These calculated values have been blurred a little, so none is exact

Within approximate HSE06, N at the O position complexed with Mg at the Hf position (N$_\text{O}$–Mg$_\text{Hf}$) in monoclinic hafnium(IV) oxide is found to have a transition level above valence band (+1/0) of 2.48 eV.

Within approximate HSE06, Hf at the Al position complexed with Ga at the Al position (Hf$_\text{Al}$–Ga$_\text{Al}$) in corundum (aluminum(III) oxide) is found to have a transition level above valence band (+1/-1) of 6.7 eV.